# Machine-learning estimates for materials that may not exist (not simulated directly)

We ran ML-r2SCAN on AgTiCo4 in F-43m and found that its electron spin polarisation at ε_F is -61 %.